{"formula": "Ca2ScWO6", "sg": "C2/m", "case": "(31-1) surface, from the bulk band edges", "xc": "ML-r²SCAN", "ionisation energy [eV]": 3.8}
{"formula": "AgBi5S8", "sg": "C2/m", "case": "(310)-oriented surface, from the bulk band edges", "xc": "ML-HSE", "ionisation energy [eV]": 5.1}
{"formula": "Sr2C", "sg": "Pnma", "case": "(001)-oriented surface, from the bulk band edges", "xc": "ML-HSE", "ionisation energy [eV]": 2.8}
{"formula": "Sr3NiTa2O9", "sg": "P-3m1", "case": "(01-12)-oriented surface, from the bulk band edges", "xc": "ML-HSE", "ionisation energy [eV]": 6.4}
{"formula": "Cd(O2)Cl2", "sg": "C2/m", "case": "(131) surface, from the bulk band edges", "xc": "ML-r²SCAN", "ionisation energy [eV]": 7.5}
{"formula": "Cl5As4", "sg": "Cmce", "case": "(100) surface, from the bulk band edges", "xc": "ML-HSE", "ionisation energy [eV]": 6.6}
{"formula": "Mg3Al2N4", "sg": "P21/c", "case": "(001) surface, from the bulk band edges", "xc": "ML-r²SCAN", "ionisation energy [eV]": 4.6}
{"formula": "Hg2As2O7", "sg": "P-1", "case": "(001)-oriented surface, from the bulk band edges", "xc": "ML-r²SCAN", "ionisation energy [eV]": 7.5}
{"formula": "Ni2CdO3", "sg": "P-3m1", "case": "(10-12)-oriented surface, from the bulk band edges", "xc": "ML-r²SCAN", "ionisation energy [eV]": 4.9}
{"formula": "AgHg2AlS4", "sg": "I-42m", "case": "(101)-oriented surface, from the bulk band edges", "xc": "ML-r2SCAN+rVV10", "ionisation energy [eV]": 6.1}
{"formula": "Na2Nb2Se3S", "sg": "P3m1", "case": "(11-20)-oriented surface, from the bulk band edges", "xc": "ML-HSE", "ionisation energy [eV]": 4.0}
{"formula": "Mg6Bi3As", "sg": "R-3", "case": "(0001)-oriented surface, from the bulk band edges", "xc": "ML-HSE", "ionisation energy [eV]": 4.3}
{"formula": "Be3Sb2P4", "sg": "P21", "case": "(001)-oriented surface, from the bulk band edges", "xc": "ML-r²SCAN", "ionisation energy [eV]": 4.7}
{"formula": "Ba6WO6F6", "sg": "R-3", "case": "(11-20)-oriented surface, from the bulk band edges", "xc": "ML-r2SCAN+rVV10", "ionisation energy [eV]": 4.3}
{"formula": "LiHg2AlSe4", "sg": "I-4", "case": "(110)-oriented surface, from the bulk band edges", "xc": "ML-r²SCAN", "ionisation energy [eV]": 6.0}
{"formula": "Bi2Al8O15", "sg": "P-1", "case": "(100)-oriented surface, from the bulk band edges", "xc": "ML-HSE", "ionisation energy [eV]": 6.3}
{"formula": "Sr8N4S", "sg": "F-43m", "case": "(100)-oriented surface, from the bulk band edges", "xc": "ML-r2SCAN+rVV10", "ionisation energy [eV]": 2.6}
{"formula": "Ba3MgSb2O9", "sg": "P-3m1", "case": "(0001)-oriented surface, from the bulk band edges", "xc": "ML-r²SCAN", "ionisation energy [eV]": 4.1}
{"formula": "AgCoS2", "sg": "R3m", "case": "(02-21)-oriented surface, from the bulk band edges", "xc": "ML-HSE", "ionisation energy [eV]": 6.0}
{"formula": "TlPrTe4", "sg": "P4/nbm", "case": "(100) surface, from the bulk band edges", "xc": "ML-r2SCAN+rVV10", "remark": "4f levels left out", "ionisation energy [eV]": 4.6}
{"formula": "Na3Mg2P5O16", "sg": "C2/c", "case": "(111) surface, from the bulk band edges", "xc": "ML-r²SCAN", "ionisation energy [eV]": 7.0}
{"formula": "Ca2GaAsSe5", "sg": "Cmc21", "case": "(010) surface, from the bulk band edges", "xc": "ML-HSE", "ionisation energy [eV]": 6.0}
{"formula": "Sr2LaSbO6", "sg": "Fm-3m", "case": "(111)-oriented surface, from the bulk band edges", "xc": "ML-HSE", "ionisation energy [eV]": 3.8}
{"formula": "Sr3AlP3", "sg": "Pnma", "case": "(100)-oriented surface, from the bulk band edges", "xc": "ML-r²SCAN", "ionisation energy [eV]": 3.2}